# Predictions of a model fitted to DFT for known or invented materials

ML-r2SCAN+rVV10 run on LaInBiSb (space group C2/m), (001) surface finished: work function = 4.4 eV